Estimated by a model fitted to DFT

| formula | space group | system | theory | remark | result |
|---|---|---|---|---|---|
| polar orthorhombic hafnium(IV) oxide | Pca21, No. 29 | Nb–W defect pair (Nb_{Hf}–W_{Hf}) | ML-HSE06 | - | association energy for EF at midgap (positive means attraction) 0.07 eV |
| low quartz (silicon(IV) oxide) | - | K–P defect pair (K_{Si}–P_{Si}) | ML-predicted HSE06 | - | association energy for K_{Si}^{-} + P_{Si}^{+} -> (K_{Si}–P_{Si})^{0} (positive means attraction) 2.09 eV |
| diamond cubic elemental silicon | Fd-3m, No. 227 | substitutional P paired with interstitial vanadium | ML-estimated HSE06 | - | association energy for EF at midgap (positive means attraction) -0.22 eV |
| 4H-SiC | P63mc | Bi on C's site next to Ru on Si's site | surrogate HSE06 | - | association energy for Bi_{C}^{+} + Ru_{Si}^{-} -> (Bi_{C}–Ru_{Si})^{0} (positive means attraction) 1.38 eV |
| cubic boron monoarsenide | F-43m, No. 216 | Li–F defect pair (Li_{B}–F_{i}) | ML-estimated HSE06 | - | association energy for neutral pair from neutral constituents (positive means attraction) 2.13 eV |
| wurtzite aluminium nitride | P63mc, No. 186 | Lu–vacancy defect pair (Lu_{Al}–V_{Al}) | ML-HSE06 | - | association energy for EF at the VBM (positive means attraction) 0.1 eV |
| m-zirconium(IV) oxide | - | Hf–Mn defect pair (Hf_{Zr}–Mn_{i}) | estimated HSE06 | shallow levels aren't counted | double donor level (2+/+) above Ev 2.72 eV |
| tetragonal strontium titanium trioxide | - | Be–C defect pair (Be_{Ti}–C_{Sr}) | ML-HSE06 | - | association energy for Be_{Ti}^{0} + C_{Sr}^{3+} -> (Be_{Ti}–C_{Sr})^{3+} (positive means attraction) 0.74 eV |
| ceria (ceric oxide) | - | Si–C defect pair (Si_{O}–C_{i}) | ML-HSE06 | - | association energy for Si_{O}^{0} + C_{i}^{4+} -> (Si_{O}–C_{i})^{4+} (positive means attraction) 1.57 eV |
| α-aluminum(III) oxide | - | K–Na defect pair (K_{Al}–Na_{i}) | surrogate HSE06 | - | association energy for K_{Al}^{2-} + Na_{i}^{+} -> (K_{Al}–Na_{i})^{-} (positive means attraction) 1.25 eV |
| hexagonal lanthanum sesquioxide | - | Cd–F defect pair (Cd_{La}–F_{i}) | ML-estimated HSE06 | shallow levels aren't counted | double acceptor level (−/2−) above Ev 1.22 eV |
| β-trisilicon tetranitride | - | Zn–vacancy defect pair (Zn_{Si}–V_{Si}) | surrogate HSE06 | shallow levels aren't counted | acceptor level (0/−) below Ec 4.49 eV |
| monoclinic gallium sesquioxide | - | Mo–Sc defect pair (Mo_{Ga}–Sc_{Ga}) | ML-HSE06 | - | association energy for neutral pair from neutral constituents (positive means attraction) 0.05 eV |
| zincblende gallium monoarsenide | - | Ga vacancy paired with interstitial vanadium | ML-predicted HSE06 | shallow levels aren't counted | acceptor level (0/−) below Ec 1.01 eV |
| hafnium zirconate (HfZrO4) | Pc, No. 7 | Y–vacancy defect pair (Y_{Zr}–V_{Hf}), modeled as an ordered alloy | ML-HSE06 | - | association energy for EF at midgap (positive means attraction) -0.4 eV |
| rutile tin(IV) oxide | - | In–Li defect pair (In_{Sn}–Li_{i}) | estimated HSE06 | shallow levels aren't counted | donor level (+/0) above Ev 0.19 eV |
| zincblende gallium(III) antimonide | - | Zr_{i} diffusion, neutral | ML-estimated HSE06 | - | migration barrier 1.43 eV |